Neural-network predictions:

gold (100) contact to 1L-PbI2 | ML-r²SCAN+rVV10 | unrelaxed work of separation W_sep: 0.44 J/m2
monolayer HfSe2 on Cu3Au(111) | ML-r²SCAN+rVV10 | unrelaxed work of separation W_sep: 0.75 J/m2
cobalt disilicide (110) contact to 1L-GeSe | ML-r²SCAN+rVV10 | unrelaxed work of separation W_sep: 1.85 J/m2
monolayer MoSi2N4 on ZrN(100) | ML-r²SCAN+rVV10 | unrelaxed work of separation W_sep: 0.74 J/m2
cobalt (0001) contact to 1L-phosphorene | ML-r²SCAN+rVV10 | unrelaxed work of separation W_sep: 3.27 J/m2
aluminum (100) contact to 1L-WSSe (Se side down) | ML-r²SCAN+rVV10 | unrelaxed work of separation W_sep: 0.37 J/m2
gold (100) contact to 1L-ZrS3 | ML-r²SCAN+rVV10 | unrelaxed work of separation W_sep: 0.63 J/m2
monolayer phosphorene on graphite | ML-r²SCAN+rVV10 | unrelaxed work of separation W_sep: 0.34 J/m2
vanadium nitride (100) contact to 1L-PdSe2 | ML-r²SCAN+rVV10 | unrelaxed work of separation W_sep: 0.94 J/m2
monolayer MoSe2 on Zr(0001) | ML-r²SCAN+rVV10 | unrelaxed work of separation W_sep: 2.21 J/m2
niobium diselenide contact to 1L-PbI2 | ML-r²SCAN+rVV10 | unrelaxed work of separation W_sep: 0.20 J/m2
iron (110) contact to 1L-HfS2 | ML-r²SCAN+rVV10 | unrelaxed work of separation W_sep: 1.65 J/m2
iron (100) contact to 1L-ZrNCl | ML-r²SCAN+rVV10 | unrelaxed work of separation W_sep: 0.69 J/m2
cadmium (0001) contact to 1L-ZrNCl | ML-r²SCAN+rVV10 | unrelaxed work of separation W_sep: 0.36 J/m2
monolayer PtS2 on NbS2 | ML-r²SCAN+rVV10 | unrelaxed work of separation W_sep: 0.29 J/m2
CuZn (110) contact to 1L-SnO | ML-r²SCAN+rVV10 | unrelaxed work of separation W_sep: 0.91 J/m2
titanium diselenide contact to 1L-HfSe2 | ML-r²SCAN+rVV10 | unrelaxed work of separation W_sep: 0.25 J/m2
monolayer SnS on NbC(100) | ML-r²SCAN+rVV10 | unrelaxed work of separation W_sep: 0.76 J/m2
monolayer SnS2 on Ti3C2Cl2 | ML-r²SCAN+rVV10 | unrelaxed work of separation W_sep: 0.23 J/m2
tungsten (100) contact to 1L-ZrSe2 | ML-r²SCAN+rVV10 | unrelaxed work of separation W_sep: 2.36 J/m2
platinum (111) contact to 1L-BiOI | ML-r²SCAN+rVV10 | unrelaxed work of separation W_sep: 0.61 J/m2
lead (100) contact to 1L-GaTe | ML-r²SCAN+rVV10 | unrelaxed work of separation W_sep: 0.28 J/m2
gold (100) contact to 1L-BiOBr | ML-r²SCAN+rVV10 | unrelaxed work of separation W_sep: 0.41 J/m2
Ta2Se contact to 1L-HfSe2 | ML-r²SCAN+rVV10 | unrelaxed work of separation W_sep: 0.38 J/m2
arsenic (0001) contact to 1L-ZrS2 | ML-r²SCAN+rVV10 | unrelaxed work of separation W_sep: 0.31 J/m2
Ti3C2Cl2 contact to 1L-Bi2Se3 | ML-r²SCAN+rVV10 | unrelaxed work of separation W_sep: 0.23 J/m2
gold (100) contact to 1L-GaSe | ML-r²SCAN+rVV10 | unrelaxed work of separation W_sep: 0.55 J/m2
monolayer SnSe2 on Ir(110) | ML-r²SCAN+rVV10 | unrelaxed work of separation W_sep: 4.90 J/m2
tungsten disilicide (110) contact to 1L-WSe2 | ML-r²SCAN+rVV10 | unrelaxed work of separation W_sep: 0.67 J/m2
monolayer BiOI on 1T-TaSe2 | ML-r²SCAN+rVV10 | unrelaxed work of separation W_sep: 0.24 J/m2
Td-MoTe2 contact to 1L-GaTe | ML-r²SCAN+rVV10 | unrelaxed work of separation W_sep: 0.22 J/m2
purple plague (111) contact to 1L-PtS2 | ML-r²SCAN+rVV10 | unrelaxed work of separation W_sep: 1.14 J/m2